Estimated by a model fitted to DFT

crystal	space group	case	functional	remark	result
α-quartz SiO2	P3221	C on O's site next to Ca on Si's site	surrogate HSE06	-	pair binding energy (C_O⁰ + Ca_Si⁰ → (C_O–Ca_Si)⁰, positive if bound) 4.95 eV
SiC	P63mc	Sn migration by the vacancy mechanism, 4H, on Si's site, paired with a vacancy of Si, charge -1	ML-predicted HSE06	-	migration barrier 3.88 eV
wurtzite gallium nitride	-	Cr_i-C_N complex	ML-predicted HSE06	-	pair binding energy (C_N⁻¹ + Cr_i⁺¹ → (C_N–Cr_i)⁰, positive if bound) 1.01 eV
diamond cubic silicon	Fd-3m	Fe_i-Te_Si complex	ML-estimated HSE06	shallow levels aren't counted	(+2/+1) thermodynamic transition level below the conduction band edge 0.58 eV
wurtzite AlN	P63mc	vacancy of N next to interstitial C	ML-estimated HSE06	-	pair binding energy (V_N⁺¹ + C_i⁺¹ → (V_N–C_i)⁺², positive if bound) 1.69 eV
2H-tungsten disulfide	P6_3/mmc	Mo_W-As_S complex	ML-predicted HSE06	-	pair binding energy (neutral defects, positive if bound) -0.02 eV
zinc-blende aluminum arsenide	-	Ta–vacancy pair moving on the Al sublattice, q = -2	estimated r2SCAN	-	migration barrier 2.06 eV
HfZrO4 (HZO)	Pc	Zn_Hf-Y_Hf complex, an ordered alloy	estimated HSE06	-	pair binding energy (Y_Hf⁻¹ + Zn_Hf⁺¹ → (Y_Hf–Zn_Hf)⁰, positive if bound) 0.84 eV
monoclinic gallium oxide	-	Ca_Ga-As_O complex	ML-HSE06	shallow levels aren't counted	(0/-1) thermodynamic transition level above the valence band edge 2.9 eV
wurtzite zinc oxide	P6_3mc	Ga_Zn-Be_Zn complex	ML-estimated HSE06	-	pair binding energy (neutral defects, positive if bound) -0.01 eV
HfO2 (hafnium oxide)	Pca2_1	O_i-V_Hf complex	estimated HSE06	shallow levels aren't counted	(0/-2) thermodynamic transition level above the valence band edge 1.88 eV
zinc-blende GaP	F-43m	Lu on Ga's site next to interstitial P	estimated HSE06	shallow levels aren't counted	(+1/0) thermodynamic transition level below the conduction band edge 1.31 eV
rock-salt magnesium oxide	-	interstitial Sc (Sc_i) diffusion, q = +1	ML-r2SCAN	-	migration barrier 1.05 eV
CaF2	Fm-3m	Br on F's site next to N on F's site	ML-HSE06	shallow levels aren't counted	(+5/+4) thermodynamic transition level above the valence band edge 0.27 eV
diamond-cubic carbon	-	interstitial Zr (Zr_i) diffusion, q = +2	ML-estimated r2SCAN	-	migration barrier 2.64 eV
germanium-I	-	Te_Ge-Te_Ge complex	surrogate HSE06	-	pair binding energy (Te_Ge⁺² + Te_Ge⁺² + 2 e⁻ → (Te_Ge–Te_Ge)⁺², positive if bound) -0.13 eV
InGaZnO4	P2/m	Ag on Ga's site next to B on Zn's site, an ordered alloy	ML-estimated HSE06	shallow levels aren't counted	(+2/+1) thermodynamic transition level above the valence band edge 0.2 eV
hexagonal boron nitride	-	interstitial Cu (Cu_i) diffusion, q = -1	ML-r2SCAN	-	migration barrier 0.12 eV
2H-molybdenum disulfide	P6_3/mmc	F_i-Co_i complex	ML-predicted HSE06	-	pair binding energy (neutral defects, positive if bound) 1.76 eV
zinc-blende gallium arsenide	-	In_Ga-Cl_As complex	ML-estimated HSE06	-	pair binding energy (n-type limit, E_F = E_c, positive if bound) 0.42 eV
zinc-blende cadmium telluride	-	interstitial S (S_i) diffusion, q = 0	ML-predicted r2SCAN	-	migration barrier 0.55 eV
2H-tungsten diselenide	-	Mg_W-K_W complex	ML-predicted HSE06	-	pair binding energy (K_W⁺¹ + Mg_W⁰ → (K_W–Mg_W)⁺¹, positive if bound) 2.27 eV
monoclinic zirconia	-	C_i-Se_O complex	estimated HSE06	shallow levels aren't counted	(+6/+4) thermodynamic transition level above the valence band edge 0.96 eV
α-alumina	-	Ni_i-Nb_Al complex	ML-predicted HSE06	shallow levels aren't counted	(+5/+4) thermodynamic transition level above the valence band edge 0.16 eV
cubic yttrium oxide	-	V_Y-Fe_Y complex	estimated HSE06	-	pair binding energy (Fe_Y⁰ + V_Y⁻³ → (Fe_Y–V_Y)⁻³, positive if bound) 0.34 eV
zinc-blende SiGe	F-43m	V_Si-Sn_Si complex, an ordered alloy	ML-predicted HSE06	shallow levels aren't counted	(-1/-2) thermodynamic transition level above the valence band edge 0.78 eV
rutile germanium dioxide	-	interstitial Nb (Nb_i) diffusion, q = 0	estimated HSE06	-	migration barrier 1.29 eV
Cu2O (cuprous oxide)	Pn-3m	Fe_i-C_Cu complex	surrogate HSE06	-	pair binding energy (neutral defects, positive if bound) 1.91 eV
wurtzite beryllium oxide	-	interstitial Bi (Bi_i) diffusion, q = +1	surrogate HSE06	-	migration barrier 1.55 eV
zinc-blende indium phosphide	-	O_P-As_In complex	estimated HSE06	-	pair binding energy (As_In⁰ + O_P⁺¹ → (As_In–O_P)⁺¹, positive if bound) 1.23 eV
CuAu-I ordered InGaAs2	P-4m2	Li on Ga's site next to a vacancy of As, an ordered alloy	estimated HSE06	-	pair binding energy (Li_Ga⁰ + V_As⁺¹ → (Li_Ga–V_As)⁺¹, positive if bound) 1.16 eV
hexagonal lanthanum oxide	-	O_i-Li_i complex	surrogate HSE06	-	pair binding energy (Li_i⁺¹ + O_i⁰ → (Li_i–O_i)⁺¹, positive if bound) 0.09 eV